Formula & Space group & Method & Result \\
\hline
CsBiBr4 & C2/c & ML-r2SCAN+rVV10 shifted to the HSE06 gap & direct-transition absorption coefficient α(589 nm) 0.0 per μm \\
Ag1 O8 Sb1 Ta2 & P1 & ML-PBEsol+U & highest longitudinal piezoelectric charge constant d 8.8 pC/N \\
Ba1 Li2 Si2 Zn2 & R-3m & ML-r2SCAN meta-GGA & solar absorptance at zero transmittance 58.6 % \\
Bi3 S5 & R-3m & ML-r2SCAN+rVV10 & ⟨ε2^inter⟩ (800–2500 nm) 4.4 \\
Ba4 Bi1 Na1 Sb4 Se13 & R-3m & ML-DD-r2SCANH with spin-orbit coupling & excess of the smallest direct bandgap over the fundamental bandgap at the DD-r2SCANH level 0.054 eV \\
Ag1 Ca2 Cl6 Rb1 & C2/c & ML-r2SCAN+rVV10 shifted to the HSE06 gap & direct-transition absorption coefficient α(589 nm) 0.0 per μm \\
MgZnSi4Ir6 & P-62m & ML-r2SCAN meta-GGA & interband ε2 at 3 eV 12.8 \\
Fe8 Rb2 Y3 Zr1 & P4/mmm & ML-r2SCAN meta-GGA & lowest plasmon energy 10.6 eV \\
Fr5 O4 P1 Te1 & P4/nmm & ML-r2SCAN meta-GGA & mdh* 7.1 m0 \\
MgCo3Se8 & R-3m & ML-r2SCAN+U+rVV10 & maximum phonon frequency 301 1/cm \\
Cu2 Mg1 Ni1 S4 & P4/n & ML-r2SCAN meta-GGA & interband ε2 at 1.25 eV 9.5 \\
As1 Ga1 S1 Sr1 & P3m1 & ML-r2SCAN+rVV10 & F_vib including zero-point energy at 100 K 25.6 meV per atom \\